Estimated by a model fitted to DFT

- Co2Si-type Ni₂Ge(100) on a B2 LiTl(100) substrate: ML-r2SCAN+rVV10 work of separation 1.98 J m-2